Estimates, from a fitted model

# ML-estimated band gap [electronvolts]; ML-estimated atomic volume Ω [Å³]
Cd0.7Zn0.3S (P6_3mc, no. 186): 2.70 23
SrMgSiSe4: 3.21 26
Ga4RuInO9: 2.22 10.9
Br6Pb4S: 2.76 30
C4.09Zr0.91H2O7V: 2.82 12.9
NaCaSbSe4: 1.79 28
In2Os: 0.13 19.1
Rb2Sm2Sb2S9: 2.08 27
Mn0.15Zn0.85Se: 2.79 23
La2VNiS3O3: 0.50 16.0
Pb0.94Sn0.05Se0.95Te0.06 (Fm-3m): 0.18 29
K2Nd2As2Se9: 1.66 29
NdFeS3: 0.72 19.6
ZnGeF5.25Cl0.75: 6.61 13.8
CsTb0.05Dy0.95SiS4: 3.58 27
CdZrZnSe4: 1.51 25
HgEr2Se4: 1.30 27
CoTe0.12O0.88: 1.83 10.9
Al0.796In0.199Se0.995B0.01: 2.29 25
In1.5Na0.24Se2.76: 1.68 28
CrRuCl5.52Br0.48: 1.21 23
Cd2HgSe0.3S2.7 (Cmc2_1, no. 36): 1.55 25
N0.06O0.94: 3.17 14.6
K0.8Na0.2Zn4B3O9: 2.46 12.4
CsHoTe2: 2.38 38
Tl2SeBr6 (P2_1/c, no. 14): 2.07 32
CuAs0.01P1.99: 1.50 16.2
Cs3Pb0.9Sn0.1: 0.68 59
EuNaCrO6Cl: 1.78 15.3
Ca2.68Eu0.67Pr0.66Bi3: 0.18 33
Cs0.33K2.67Nb9Te4O32: 3.39 15.0
Cs2SnI5.72Cl0.28: 1.29 44